Approximate values from a learned model for real and hypothetical materials (not first-principles results).

Crystal & Symmetry & Theory & Remark & Predicted least direct gap [eV] \\
\hline
Rb12V6GeTe21O2 & C2221 & ML-hybrid DFT (HSE06) & - & 1.2 \\
Ga$_4$Al$_6$Sc$_5$Te$_{15}$As$_5$ & P$\bar{1}$ & ML-hybrid DFT (HSE06) & - & 1.4 \\
Ca3O2At2 & C2/m & ML-hybrid DFT (HSE06) & - & 3.8 \\
Tl$_3$SrB$_5$O$_7$F$_8$ & P1 & ML-DFT (r2SCAN) & - & 3.8 \\
BaPrHoPtO5 & Pnma & ML-hybrid DFT (HSE06) & 4f levels left out & 3.6 \\
TeGeSe$_3$ & Pnma & ML-hybrid DFT (HSE06) & - & 0.9 \\
V$_8$Er$_4$Rb$_3$Cs$_9$O$_{32}$ & P$\bar{3}$m1 & ML-hybrid DFT (HSE06) & 4f levels left out & 4.7 \\
CaPtIrO6 & P-31c & ML-DFT (r2SCAN) & - & 0.6 \\